Estimates from a network trained on simulations for materials that may not exist (not simulated directly).

When amorphous tin indium aluminum oxide (In/(Sn+In+Al) = 0.34, Al/(Sn+In+Al) = 0.05) is calculated with ML-r2SCAN with HSE06's shift (remark: a learned potential made the glass; this method failed a lab check), the estimated Tauc gap is 2.2 eV.
We ran ML-r2SCAN with HSE06's shift on amorphous Se60Mg35Y5 oxynitride with 37% N (remark: a learned potential made the glass; this method failed a lab check) and found that its estimated Tauc gap is 3.7 eV.
When amorphous Ge21Sb26Se53 is calculated with ML-r2SCAN with HSE06's shift (remark: a learned potential made the glass; this method failed a lab check), the estimated Tauc gap is 1.0 eV.
When amorphous Se-Sn-Te (31 at.% Sn and 24 at.% Te, balance Se) is calculated with ML-r2SCAN with HSE06's shift (remark: a learned potential made the glass; this method failed a lab check), the estimated Tauc gap is 0.7 eV.